Machine-learning estimates, not calculations

At the estimated r²SCAN+rVV10 level, cubic GaP(110) with an orthorhombic ScGe(111) overlayer (remark: this method failed a lab check: work of separation) shows a W_sep of 1.22 J/m2.
At the estimated r²SCAN+rVV10 level, a Na(110)/Pt-terminated PtCoO2(0001) stack (remark: this method has passed no lab check, and failed one on pairs that react) shows a W_sep of 2.32 J/m2.
According to estimated r²SCAN+rVV10, cubic ZrN(100) with a hexagonal Be(10-10) overlayer has a W_sep of 2.14 J/m2.
At the estimated r²SCAN+rVV10 level, cubic HoTl(111) with a cubic ZrRu(111) overlayer shows a W_sep of 3.42 J/m2.
According to estimated r²SCAN+rVV10, Li(110) on SrVO3(110) (cubic perovskite structure) (remark: this method has passed no lab check, and failed one on pairs that react) has a W_sep of 1.77 J/m2.
According to estimated r²SCAN+rVV10, orthorhombic Ir3Si4(100) with a tetragonal TiGa3(101) overlayer has a W_sep of 2.95 J/m2.
At the estimated r²SCAN+rVV10 level, tetragonal Sr2TiO4(001) with a cubic BaS(100) overlayer shows a W_sep of 0.47 J/m2.
At the estimated r²SCAN+rVV10 level, tetragonal InGaSb2(112) [zincblende (110)] with a cubic Sc3InN(110) overlayer (remark: this method failed a lab check: work of separation) shows a W_sep of 2.02 J/m2.
According to estimated r²SCAN+rVV10, tetragonal CaHBr(001) with a cubic ThRh3(100) overlayer (remark: this method failed a lab check: work of separation) has a W_sep of 0.46 J/m2.
At the estimated r²SCAN+rVV10 level, Tl(0001) on Ti-ended Ti2GaC(0001) (211 MAX structure) (remark: this method has passed no lab check, and failed one on pairs that react) shows a W_sep of 2.4 J/m2.
According to estimated r²SCAN+rVV10, Fm-3m YN(100) on Fd-3m Si(100) has a W_sep of 1.35 J/m2.
According to estimated r²SCAN+rVV10, tetragonal Ta3B2(110) with a cubic TiN(100) overlayer has a W_sep of 2.98 J/m2.
According to estimated r²SCAN+rVV10, Pnma PtSi(101) on P63/mmc Zr(10-10) has a W_sep of 4.06 J/m2.
At the estimated r²SCAN+rVV10 level, rhombohedral GeTe(11-20) with a cubic LaMg3(110) overlayer (remark: this method failed a lab check: work of separation) shows a W_sep of 1.55 J/m2.
According to estimated r²SCAN+rVV10, I-42d SiO2(101) on Cmc21 Si2N2O(010) has a W_sep of 2.88 J/m2.
According to estimated r²SCAN+rVV10, trigonal ZrTe2(0001) with a hexagonal WN(10-12) overlayer has a W_sep of 1.35 J/m2.
According to estimated r²SCAN+rVV10, hexagonal CrSb(10-10) with a cubic TaN(100) overlayer has a W_sep of 0.88 J/m2.
At the estimated r²SCAN+rVV10 level, rhombohedral LiPb(11-20) with a tetragonal MnPt(110) overlayer shows a W_sep of 2.09 J/m2.
At the estimated r²SCAN+rVV10 level, cubic Nb(110) with a cubic YbIn(111) overlayer shows a W_sep of 2.58 J/m2.
At the estimated r²SCAN+rVV10 level, cubic ThRh3(111) with a cubic SrMg(111) overlayer shows a W_sep of 2.85 J/m2.
At the estimated r²SCAN+rVV10 level, cubic Ir2P(100) with a hexagonal YSi2(10-10) overlayer shows a W_sep of 6.73 J/m2.
According to estimated r²SCAN+rVV10, Cmcm CrB(010) on Fd-3m ZnGa2O4(100) (remark: this method failed a lab check: work of separation) has a W_sep of 2.96 J/m2.
At the estimated r²SCAN+rVV10 level, trigonal Sm2O2S(0001) with a hexagonal ZrTe(11-20) overlayer (remark: this method failed a lab check: work of separation) shows a W_sep of 1.5 J/m2.
According to estimated r²SCAN+rVV10, cubic ScAl3(110) with a cubic TmTl(110) overlayer has a W_sep of 2.06 J/m2.